Machine-learning estimates, not calculations

| Compound | Space group | Case | Method | Remark | Result |
|---|---|---|---|---|---|
| hexagonal gallium(III) nitride | - | complex formed by a Ti-for-Ga substitution and an Al-for-Ga substitution | ML-estimated HSE06 | shallow levels aren't counted | transition level above valence band (+1/0) 2.85 eV |
| 4H-carborundum | P6₃mc, hexagonal | S hopping between interstitial positions, charge state +1 | ML-estimated r2SCAN | - | migration barrier 1.91 eV |
| beta-gallia | C2/m, monoclinic | complex formed by an interstitial H atom and a W-for-Ga substitution | estimated HSE06 | - | binding energy (positive if they attract) (W_Ga(+1) + H_i(+1) → W_Ga–H_i(+2)) -0.31 eV |
| zinc-blende ZnSe | F4̄3m, cubic | complex formed by an interstitial Be atom and a Ta-for-Zn substitution | surrogate HSE06 | shallow levels aren't counted | transition level above valence band (+1/0) 2.39 eV |
| zinc-blende indium(III) phosphide | - | complex formed by an interstitial N atom and an interstitial H atom | ML-HSE06 | - | binding energy (positive if they attract) (H_i(+1) + N_i(-1) → H_i–N_i(0)) 1.89 eV |
| ferroelectric orthorhombic hafnium dioxide | - | complex formed by a Sn-for-Hf substitution and a C-for-O substitution | ML-HSE06 | shallow levels aren't counted | transition level above valence band (+2/-2) 3.13 eV |
| ordered Hf₀.₅Zr₀.₅O₂ | Pc, monoclinic | complex formed by a Mg-for-Zr substitution and a K-for-Hf substitution, ordered alloy phase | ML-HSE06 | - | binding energy (positive if they attract) (K_Hf(0) + Mg_Zr(-1) → K_Hf–Mg_Zr(-1)) 1.64 eV |
| bixbyite In2O3 | Ia-3 | Nb on In's site next to Zn on In's site | ML-predicted HSE06 | - | binding energy (positive if they attract) (between neutral defects) 2.79 eV |
| monoclinic zirconium oxide | P2₁/c, monoclinic | vacancy-mediated Be diffusion on the Zr sublattice, charge state -6 | ML-estimated HSE06 | - | migration barrier 1.96 eV |
| θ-aluminium oxide | C2/m, monoclinic | complex formed by an interstitial C atom and a Be-for-Al substitution | estimated HSE06 | shallow levels aren't counted | transition level below conduction band (+1/0) 3.72 eV |
| wurtzite aluminium nitride | P6₃mc, hexagonal | S hopping between interstitial positions, charge state +2 | ML-predicted r2SCAN | - | migration barrier 1.69 eV |
| bixbyite yttrium(III) oxide | - | complex formed by a Hf-for-Y substitution and a Be-for-Y substitution | estimated HSE06 | - | binding energy (positive if they attract) (Be_Y(+1) + Hf_Y(+1) → Be_Y–Hf_Y(+2)) 0.11 eV |